A fitted model's guesses for materials that may not exist:

formula; space group; system; functional; remark; result
Ag23Cd15Zn6S9; P-4m2; -; ML-r2SCAN+rVV10; -; bulk modulus 85 GPa
monoclinic Pd₆Ge₅Sb(001) surface; No. 11; -; an ML model of the study of adsorption in HSE06 (starting from r2SCAN's structures); -; adsorption energy of O by HSE06 1.2 eV
trigonal Mn₂Co₄Ga; No. 164; -; ML-DFT (r2SCAN); -; estimated band gap 0.0 eV
monoclinic In₆Bi₄S₂₅; No. 12; -; ML-r2SCAN+rVV10; -; bulk modulus 30 GPa
hexagonal NiRu₇; No. 187; Ru vacancy diffusion, path: the easiest; ML-r2SCAN on a learned potential's paths; -; migration barrier 2.0 eV
amorphous Hf57Sb23Sr10La10 oxide; -; -; ML-r2SCAN with HSE06's shift; "a learned potential made the glass; this method failed a lab check"; estimated Tauc gap 4.7 eV
cubic Rb₂NaYP₆; No. 225; -; ML-DFT (r2SCAN); -; bulk modulus 38 GPa
monoclinic Rb₃Tl₂Fe₂Br₉; No. 12; -; ML-hybrid DFT (HSE06); -; estimated band gap 3.3 eV